compound & symmetry & functional & result \\
\hline
MgMn3As4Ru2Rh & P-1 & ML-r2SCAN meta-GGA & interband ε2 (0.5 eV) 39.3 \\
Tl$_2$ZnCl$_4$ (thallium tetrachlorozincate) & P2$_1$/m, #11 & ML-r²SCAN with spin–orbit coupling & r2SCAN gap with the coupling 3.76 eV \\